crystalline ScVN2/a-HfO2, with 2 O/nm² at the interface | ML-DFT-r2SCAN (remark: a learned potential made the glass; this method failed a lab check) | EWF 4.59 eV
largely disordered NbSc/a-HfO2 | ML-DFT-r2SCAN (remark: a learned potential made the glass; this method failed a lab check) | EWF 3.48 eV
crystalline HfTiN2/a-ZrO2 | ML-DFT-r2SCAN (remark: a learned potential made the glass; this method failed a lab check) | EWF 3.54 eV
TiMg/a-Al2O3 | ML-DFT-r2SCAN (remark: a learned potential made the glass; this method failed a lab check) | EWF 3.44 eV